Estimates, from a fitted model

For each compound: ML-estimated indentation hardness [gigapascals]; ML-estimated thermal conductivity [W/(m K)]; ML-estimated energy of formation [eV per atom]; ML-estimated melting point [K]; ML-estimated Youngs modulus [GPa]
BaLiYS$_3$ (barium lithium yttrium sulfide): 2.66 1.81 -2.24 1727 77
Mn-Fe-Cu-Co compound Mn$_{0.703}$Fe$_{0.247}$Cu$_{0.025}$Co$_{0.025}$: 5.4 10.2 -0.05 1419 190
Si$_{0.27}$Ge$_{0.73}$: 8.1 24.1 -0.03 1100 130
Hf-Sn compound Hf$_3$Sn$_2$: 4.56 7.2 -0.55 2199 160
Ce-Al-Ni compound Ce$_{16}$Al$_{10}$Ni$_3$: 3.00 1.36 -0.43 1070 60
Yb$_3$P$_2$ (ytterbium phosphide): 3.75 2.37 -1.40 1902 90
Er$_2$Zr$_2$O$_7$ (erbium zirconium oxide): 12.8 1.89 -3.84 2521 230
Cr2C: 15.3 10.1 -0.16 1942 330
Li$_3$BiS$_3$ (lithium bismuth sulfide): 1.49 0.93 -1.06 1022 45
MgNi$_3$C$_{0.96}$B$_{0.04}$: 6.2 11.8 -0.15 1453 150
Nb2MnC: 8.0 21.0 -0.37 2052 260
H8O5N2: 0.486 1.59 -0.66 351 20
B$_2$FeMn$_2$: 14.0 18.4 -0.37 1787 320
Mn0.216Nb0.9Cr4.02Fe0.864 (Fd-3m): 10.2 9.1 -0.01 1774 260